Estimates, from a fitted model

Columns: ML-estimated band gap [electron-volts]; ML-estimated Debye temperature [K]; ML-estimated polycrystalline shear modulus [GPa]; ML-estimated linear expansion coefficient [10⁻⁶/K]
F2Ga2O3Sn 3.60, 352, 40, 11.4
Na2Co0.97Ni0.03S2O6 3.58, 384, 22, 19.7
H2NbO5Sm (P21, #4) 4.12, 410, 45, 12.5
La0.9Ti1.1O2.28N0.66 1.68, 503, 90, 11.0
Sr0.9Mg0.1Ag2GeS4 1.85, 220, 18, 14.2
potassium praseodymium silver telluride KPr2Ag3Te5 1.20, 170, 17, 17.3
GeS2Sr 2.22, 265, 22, 14.1
ZnS0.04O0.96 3.18, 422, 44, 4.7
Tl6TeI4 1.77, 97.4, 8, 30.3
KSrAsS4 2.86, 219, 12, 23.9
NaZnAs0.01P0.99 1.75, 335, 28, 25.0
aluminum gallium oxide Al0.69Ga1.31O3 5.73, 665, 100, 6.5
O3Rb3Sb 3.56, 187, 11, 25.8
magnesium gallium iron oxide Mg0.92Ga1.98Fe0.02O4 4.94, 625, 90, 7.2
KCl0.98Br0.02O4 7.57, 253, 9, 51.4
Ag2CdGeTe4 0.73, 162, 14, 7.1
calcium indium phosphide Ca3InP3 1.54, 349, 33, 13.3
Fe0.75Mo0.25F3 (R-3c) 2.55, 324, 23, 17.9
K3Na0.95Cs0.05Sn3Se8 2.19, 154, 9, 23.3
GdOPbS 1.46, 198, 28, 14.6
GaN0.89As0.11 2.39, 577, 100, 4.5
Sb2Te2.58Se0.42 0.32, 171, 19, 17.5
BrCl3Dy2O7Sb4 3.00, 253, 26, 16.2
C2N2NiO2 3.43, 385, 27, 15.0